Calculated results with some random noise added

wurtzite aluminum nitride in P6_3mc, No. 186, complex formed by Ga at the Al position and the N self-interstitial; approximate HSE; complex binding energy (energy cost of separating the pair) for Ga_Al⁰ + N_i⁺ → (Ga_Al–N_i)⁺ 0.29 eV
monoclinic hafnium oxide, complex formed by Al at the Hf position and S at the O position; approximate HSE (remark: Al_Hf–S_O(+7) has rearranged away from the named sites; the host may rearrange around Al_Hf–S_O(+7); Al_Hf–S_O(+7) may not be converged; the host may rearrange around Al_Hf(+1); S_O(+8) may not be converged; a level of Al_Hf–S_O may be missing); complex binding energy (energy cost of separating the pair) for Fermi level at the host's own trapped hole's level 3.31 eV
4H-silicon carbide in P6_3mc, No. 186, complex formed by As at the Si position and As at the Si position; approximate HSE (remark: a level of As_Si–As_Si(0) may be missing); complex binding energy (energy cost of separating the pair) for As_Si⁺ + As_Si⁺ + 2 e⁻ → (As_Si–As_Si)⁰ 0.09 eV
wurtzite gallium nitride, complex formed by Be at the Ga position and In at the Ga position; approximate HSE; complex binding energy (energy cost of separating the pair) for p-type limit, E_F = E_v 0.31 eV
monoclinic gallium oxide, complex formed by Ge at the Ga position and the O self-interstitial; approximate HSE; complex binding energy (energy cost of separating the pair) for Ge_Ga⁺ + O_i⁺ → (Ge_Ga–O_i)²⁺ -0.7 eV